Surrogate-model predictions

m-HfO2, lithium on the hafnium site next to an O_i interstitial
functional: surrogate HSE06
association energy for Li_Hf(-1) + O_i(0) → Li_Hf–O_i(-1): 1.55 eV

diamond cubic Si [Fd-3m], Sn on Si's site next to interstitial vanadium (V, which isn't a vacancy)
functional: ML-estimated hybrid DFT (HSE06)
pairing energy (energy released on pairing) for Fermi energy at the conduction band edge: 0.12 eV

fluorite CaF2, Ga_Ca-H_i pair
functional: surrogate HSE06
binding energy associated with Ga_Ca(+1) + H_i(+1) → Ga_Ca–H_i(+2): 0.07 eV

α-quartz SiO2, Na on Si's site next to interstitial N
functional: surrogate HSE06
energy gain upon Na_Si(+1) + N_i(+1) → Na_Si–N_i(+2): 2.77 eV

α-Al2O3, Mg on Al's site next to Sn on Al's site
functional: surrogate HSE06
binding energy of the complex formed via Mg_Al(-1) + Sn_Al(+1) → Mg_Al–Sn_Al(0): 0.57 eV

wurtzite GaN [P63mc], B_Ga-W_Ga pair
functional: ML-estimated HSE06
binding energy (positive if they attract) (Fermi level at mid-gap): 0.28 eV

4H-SiC, first-neighbour pair formed by Cl substituting for C and Al substituting for Si
functional: surrogate HSE06
binding energy (positive if they attract) (Al_Si(-1) + Cl_C(-1) → Al_Si–Cl_C(-2)): 0.58 eV

tetragonal SrTiO3, nearest-neighbor pair of zirconium replacing a strontium atom and iron replacing a titanium atom
functional: estimated HSE06
binding energy for Fe_Ti(+1) + Zr_Sr(+2) → Fe_Ti–Zr_Sr(+3): 0 eV